a-(In2O3)0.379(SiO2)0.331(ZnO)0.29 | ML-r2SCAN+rVV10 (remark: a learned potential made the glass) | density 5.56 g/cm³
YbAuCd (Pnma) | ML-DFT (r2SCAN) | estimated band gap 0.00 eV
Br6 Li2 O18 Ti1 (R-3, rhombohedral) | ML-DFT (r2SCAN) (remark: without LO-TO splitting) | highest zone-center phonon 899 cm⁻¹
Pr2B4O8FCl (P1) | ML-r2SCAN+rVV10 (remark: 4f levels left out) | estimated band gap 5.70 eV
CuS2O7 (C2/c) | ML-r2SCAN+U+rVV10 (remark: without LO-TO splitting) | highest zone-center phonon 1331 cm⁻¹
SrGe–CdZnTe2 (001) interface | ML-DFT (r2SCAN) | interface energy -1.00 J/m²
Au2 Br8 Zn1 (P21/c, monoclinic), interstitial Br (Br_i) | ML-hybrid DFT (HSE06) (remark: further charges may be stable) | transition level above valence band (+1/0) 1.13 eV
Cu1 Hf1 Ni1 Pt1 (I-4m2, tetragonal) | ML-DFT (r2SCAN) | estimated band gap 0.00 eV
GaAs0.8125P0.1875/Al0.5Ga0.5As0.75P0.25 on GaAs(001) | ML-HSE06 with spin–orbit coupling (remark: this method failed a lab check) | hole barrier from the first layer into the second 0.32 eV
amorphous La0.8Zr0.2O1.16N0.29 on InP | ML-r2SCAN with hybrid band edges (remark: a learned potential made the glass; this method failed a lab check) | electron barrier 1.97 eV
Fe1 O6 Rh1 S1 (Fddd, orthorhombic), at 300 K | ML-r2SCAN+U | isotopically pure lattice thermal conductivity 5.2 W/(m K)
Hg0.375Zn0.625S/Ge (substrate: In0.25Ga0.75As(001)) | ML-HSE06 with spin–orbit coupling (remark: this method failed a lab check) | hole barrier from the first layer into the second -1.44 eV
Bi2 Hf1 Nb1 (P4/nmm, tetragonal) | ML-DFT (r2SCAN) | formation energy -0.16 eV per atom
Pd5 Ru1 Sc6 (Cmmm, orthorhombic) | ML-DFT (r2SCAN) | plasma frequency 5.30 eV
Ta5Bi (Cmmm), (021) surface | ML-DFT (r2SCAN) | surface energy 1.82 J/m²
a-Ge27Sb10S63 (at.%) | an ML model of a learned potential | density 3.01 g/cm³
Bi2NiPtO8 (P2/m) | ML-hybrid DFT (HSE06) | estimated band gap 0.09 eV
Ga1 Sb8 (I4/mmm, tetragonal) | ML-DFT (r2SCAN) | shear modulus 20.4 GPa
Na1 O24 Pd8 Sr15 (C2, monoclinic) | ML-r2SCAN+U | formation energy -2.22 eV per atom
ML BiOCl in contact with VSe2 | ML-r2SCAN+rVV10 | unrelaxed work of separation 0.23 J/m²
In3 Sc1 Se6 (R3, rhombohedral), neutral vacancy on the Se sublattice (VSe), Se-rich | ML-DFT (r2SCAN) | formation energy 2.14 eV
hexagonal CuAlO2 (10-10)/tetragonal Cu2CdGeSe4 (001) interface | ML-r2SCAN+rVV10 with HSE06 band edges | valence offset (film less substrate) -1.49 eV
a-SiO2/(Ce,U)O_x/a-HfO2 (Ce:U = 50:50 in the interlayer) | ML-DFT (r2SCAN) (remark: a learned potential made the glass; this method failed a lab check; the HfO2 is largely crystalline) | threshold shift -0.389 V
Ag10 Mn3 Pd27 Y6 (P4/mmm, tetragonal) | ML-DFT (r2SCAN) | plasma frequency 3.62 eV
ordered Zn0.25Cd0.75Se (P-4m2, tetragonal), interstitial Cd (Cd_i), in the growth that favours it most | ML-r2SCAN+rVV10 with HSE06 band edges (remark: further charges may be stable) | formation energy with Fermi level in mid gap 0.86 eV
orthorhombic GeS (001)/tetragonal Ba3SiO5 (112) interface | ML-r2SCAN+rVV10 with HSE06 band edges | valence offset (film less substrate) 0.22 eV
B2 C1 Mn6 (P42/mnm, tetragonal), (110) surface | ML-DFT (r2SCAN) | surface energy 2.20 J/m²
Pd2B–ZnSe (001) interface | ML-r2SCAN with HSE06 band edges (remark: this method failed a lab check) | electron barrier 1.12 eV
amorphous Ge7As4Te89 | ML-r2SCAN+D3 (remark: a learned potential made the glass) | formation energy 0.11 eV/atom
Ag2 Mg1 S4 Sn1 Te6 (Pm, monoclinic), As at the Sn position (AsSn) | ML-hybrid DFT (HSE06) (remark: further charges may be stable) | transition level above valence band (+1/0) 0.30 eV
Cu2 Hg1 Se2 Si1 Te2 (C2, monoclinic), interstitial H atom (H_i) | an ML model of the study of a defect (r2SCAN+rVV10, against HSE06's band edges) (remark: further charges may be stable) | defect's formation energy in mid-gap, under the growth that favours it 1.63 eV
Ho4 Sb3 (I-43d, cubic) | ML-r2SCAN+rVV10 | bulk modulus 76 GPa